ML estimates for real and hypothetical materials (not calculations):

formula, method, remark, energy of formation [eV atom⁻¹]
a-Si18.9Al15.8Ti3.9O45.4N16, ML-DFT-r2SCAN, a learned potential made the glass, -2.5
"amorphous silicon-arsenic-sulfur (23 at.% Si, 25 at.% As and 52 at.% S)", ML-r²SCAN+D3, a learned potential made the glass, -0.4
a-Si19.2Sc12Sr8.8O49.8N10.2, ML-DFT-r2SCAN, a learned potential made the glass, -2.9
amorphous Si16Sb13Se64Te7, ML-r²SCAN+D3, a learned potential made the glass, -0.2
a-Si34.1Mg1.8O52.6N11.5, ML-DFT-r2SCAN, a learned potential made the glass, -2.5
"amorphous gallium-silicon-tellurium-sulfur (12 at.% Ga, 6 at.% Si, 55 at.% Te and 27 at.% S)", ML-r²SCAN+D3, a learned potential made the glass, -0.2
a-Si19.1Y7.7Ta6.7O66.5, ML-DFT-r2SCAN, a learned potential made the glass, -3.1
"amorphous silicon-antimony-selenium-sulfur (6 at.% Si, 25 at.% Sb, 38 at.% Se and 31 at.% S)", ML-r²SCAN+D3, a learned potential made the glass, -0.2
a-Te3Se2, ML-r²SCAN+D3, a learned potential made the glass, 0.1
"amorphous germanium-arsenic-tellurium-selenium (21 at.% Ge, 17 at.% As, 40 at.% Te and 22 at.% Se)", ML-r²SCAN+D3, a learned potential made the glass, 0.0
amorphous arsenic-tellurium (12 at.% As and 88 at.% Te), ML-r²SCAN+D3, a learned potential made the glass, 0.1
a-Si21.1La12.5Al2.1O64.2, ML-DFT-r2SCAN, a learned potential made the glass, -3.2
"amorphous germanium-selenium-sulfur (58 at.% Ge, 8 at.% Se and 34 at.% S)", ML-r²SCAN+D3, a learned potential made the glass, -0.1
a-Al43.1O41.6N15.4, ML-DFT-r2SCAN, a learned potential made the glass, -2.5
"amorphous gallium-germanium-antimony-tellurium-selenium (22 at.% Ga, 8 at.% Ge, 12 at.% Sb, 39 at.% Te and 19 at.% Se)", ML-r²SCAN+D3, a learned potential made the glass, -0.2
amorphous Si63Al25Gd12 oxynitride with 5% N, ML-DFT-r2SCAN, a learned potential made the glass, -2.9
amorphous Si74Ti14Ta12 oxide, ML-DFT-r2SCAN, a learned potential made the glass, -2.9
a-Al16.8Si13.6Sr8.6O61, ML-DFT-r2SCAN, a learned potential made the glass, -3.1
amorphous As82Al18 oxynitride with 23% N, ML-DFT-r2SCAN, a learned potential made the glass, -1.7
"amorphous arsenic-antimony-tellurium-selenium (11 at.% As, 22 at.% Sb, 23 at.% Te and 44 at.% Se)", ML-r²SCAN+D3, a learned potential made the glass, 0.0
"amorphous silicon-arsenic-tellurium (23 at.% Si, 9 at.% As and 68 at.% Te)", ML-r²SCAN+D3, a learned potential made the glass, 0.0
amorphous Si50Ta41Dy9 oxide, ML-DFT-r2SCAN, a learned potential made the glass, -3.0
"amorphous germanium-silicon-tellurium (28 at.% Ge, 10 at.% Si and 62 at.% Te)", ML-r²SCAN+D3, a learned potential made the glass, 0.1
amorphous Ga10Ge9Si7S74, ML-r²SCAN+D3, a learned potential made the glass, -0.3